Ga2In7 in P-31m, (0001) surface
functional: ML-RPBE
energy of hydrogen adsorption with the revised Perdew–Burke–Ernzerhof (RPBE) functional: 0.62 eV

Al4Ta2V3 in C2/m, (111) surface
functional: ML-r2SCAN
r²SCAN adsorption energy of Cl: -2.38 eV

Mn4Pt15Sb in P4/mmm, (001) surface
functional: ML-r2SCAN
r²SCAN adsorption energy of O: 1.19 eV

Cs3F16TlZn4 in Pnma, (210) surface
functional: an ML model of the study of adsorption in HSE06+D4 (starting from r2SCAN+rVV10's structures)
adsorption energy E_ads of CO calculated using HSE06 with the D4 dispersion correction: -0.62 eV

DyRh2Sn in Cmcm, (110) surface
functional: ML-RPBE
ΔE_CO* (RPBE): -1.69 eV

AgN4PSn2 in I-42m, (001) surface
functional: an ML model of the study of adsorption in HSE06 (starting from r2SCAN's structures)
hydrogen adsorption energy calculated with the HSE06 hybrid functional: -0.50 eV

B3Ni5 in P4/ncc, (101) surface
functional: ML-r2SCAN
r²SCAN adsorption energy of O: -0.73 eV

Ca2O8Sn3 in C2/m, (001) surface
functional: an ML model of the study of adsorption in HSE06 (starting from r2SCAN's structures)
fluorine adsorption energy calculated with the HSE06 hybrid functional: 1.40 eV